Machine-learning estimates, not calculations

* cuprite cuprous oxide (space group #224), Mn_i diffusion, q=+1: ML-estimated HSE06 migration barrier 0.62 eV
* bulk 2H-tungsten diselenide (space group #194), Fe_i diffusion, q=+2: ML-estimated HSE06 migration barrier 0.99 eV
* gold, C–vacancy pair moving on the Au sublattice: surrogate r2SCAN migration barrier 0.43 eV
* Y3Al5O12 (space group Ia-3d), Cr migration by the interstitial mechanism, garnet, charge 0: surrogate r2SCAN migration barrier 0.62 eV
* magnesium oxide, As–vacancy pair moving on the O sublattice, q=-1: surrogate HSE06 migration barrier 4.68 eV
* Si3N4 (space group P63/m), C migration by the vacancy mechanism, β-phase, on N's site, paired with a vacancy of N, charge 0: ML-r2SCAN migration barrier 4.79 eV
* zircon-type hafnium silicate (space group #141), Ru_i diffusion, q=0: ML-estimated r2SCAN migration barrier 0.83 eV
* bulk 2H-tungsten disulfide (space group #194), P_i diffusion, q=+1: estimated r2SCAN migration barrier 0.97 eV
* diamond-cubic carbon (space group #227), K–vacancy pair moving on the C sublattice, q=-1: surrogate r2SCAN migration barrier 8.69 eV
* rock-salt zirconium nitride (space group #225), Si–vacancy pair moving on the N sublattice: estimated r2SCAN migration barrier 4.47 eV
* rutile titanium dioxide (space group #136), Au_i diffusion, q=-1: ML-estimated r2SCAN migration barrier 1.19 eV
* tetragonal tin monoxide (space group #129), Sb_i diffusion, q=+3: surrogate HSE06 migration barrier 1.18 eV
* HfO2 (space group Pca21), Ni migration by the interstitial mechanism, polar orthorhombic, charge +3: ML-estimated r2SCAN migration barrier 2.96 eV
* rhombohedral lithium tantalate (space group #161), Fe_i diffusion, q=+1: surrogate r2SCAN migration barrier 1.25 eV
* ordered ferroelectric Hf0.5Zr0.5O2 (space group #7), Al_i diffusion, q=+1: ML-estimated HSE06 migration barrier 1.93 eV
* ZrO2 (space group P42/nmc), Mn migration by the interstitial mechanism, tetragonal, charge 0: estimated r2SCAN migration barrier 1.57 eV